At ambient conditions the ML-estimated Debye temperature of Mg$_{4}$Pd$_{7}$Si$_{6}$ is 324 K.

At ambient conditions the ML-estimated highest phonon frequency of BiIBr$_{8}$ is 235 cm⁻¹.

At ambient conditions the ML-estimated a-axis lattice constant of Lu$_{2}$CdTe$_{4}$ (space group Fd-3m) is 12.84 Angstrom.

At ambient conditions the ML-estimated elastic constant C44 of GaN$_{0.9}$O$_{0.1}$ is 82 GPa.

At ambient conditions the ML-estimated thermal conductivity of CaSbOs is 10 W m⁻¹ K⁻¹.

At ambient conditions the ML-estimated atomic volume of Rb9Tb2Nb3As6O30 is 17.85 Å³.

At ambient conditions the ML-estimated band gap of Hf(SiAs)$_{3}$ is 0.46 eV.

At ambient conditions the ML-estimated a-axis lattice constant of Sr$_{3}$TeO$_{2}$ (space group P-3m1) is 4.046 Angstrom.